rock-salt MgO (100)/tetragonal SnO₂ (110), lattice match 2 was studied in ML-r2SCAN+rVV10 (remark: this method failed a lab check), where its work of separation equals 0.93 J/m².
Fm-3m LiF(100) on I4/mmm KAgO(101) was studied in ML-r2SCAN+rVV10 (remark: this method failed a lab check), where its work of separation equals 0.32 J/m².
Within ML-r2SCAN+rVV10, C49 ZrSi₂ (010)/tetragonal Nb₅Te₄ (110) (remark: this method failed a lab check) is found to have a work of separation of 1.63 J/m².
Within ML-r2SCAN+rVV10, Fd-3m La2Hf2O7(110) on F-43m CuI(110) (remark: this method failed a lab check) is found to have a work of separation of 0.44 J/m².
Within ML-r2SCAN+rVV10, cuprite Cu₂O (110)/cubic In₂O₃ (110) (remark: this method failed a lab check) is found to have a work of separation of 1.82 J/m².
Fm-3m BaS(100) on P-3m1 CaMg2N2(0001), fit 2 was studied in ML-r2SCAN+rVV10 (remark: this method failed a lab check), where its work of separation equals 0.48 J/m².
Within ML-r2SCAN+rVV10, P-6m2 WN(0001) on Pnma Sr3SiO(100) (remark: this method failed a lab check) is found to have a work of separation of 2.56 J/m².
hexagonal PtSn (101̄1)/cubic C (111) was studied in ML-r2SCAN+rVV10 (remark: this method failed a lab check), where its work of separation equals 3.80 J/m².
orthorhombic Zr₃AlN (010)/trigonal BaZnO₂ (0001) was studied in ML-r2SCAN+rVV10 (remark: this method failed a lab check), where its work of separation equals 3.24 J/m².
Within ML-r2SCAN+rVV10, tetragonal MnAl (001)/β-YSF (0001) (remark: this method failed a lab check) is found to have a work of separation of 1.00 J/m².
Within ML-r2SCAN+rVV10, tetragonal Zn₃P₂ (100)/tetragonal Pr₂O₂Te (103) (remark: this method failed a lab check) is found to have a work of separation of 0.88 J/m².
Within ML-r2SCAN+rVV10, tetragonal SrHBr (001)/cubic BaSnO₃ (110) (remark: this method failed a lab check) is found to have a work of separation of 0.48 J/m².